formula  symmetry  system  functional  remark  result
stack with a mixed oxide of protactinium (75%) and cesium (25%) between amorphous SiO<sub>2</sub> and amorphous HfO<sub>2</sub>  -  -  ML-r2SCAN  a learned potential made the glass; this method failed a lab check; the HfO2 is largely crystalline  change in threshold voltage -0.568 V
Hf4GaGeC2  P-6m2  -  ML-r2SCAN  -  estimated E<sub>g</sub> 0.00 eV
Hf<sub>6</sub>NP<sub>2</sub>  C2/m  neutral N vacancy (V<sub>N</sub>), N-rich  ML-r2SCAN  -  defect formation enthalpy ΔH<sub>f</sub> 3.86 eV
In5P3O3  Pmm2  P on In's site  ML-HSE06  further charges may be stable  (+/0) thermodynamic transition level above the valence band edge 1.05 eV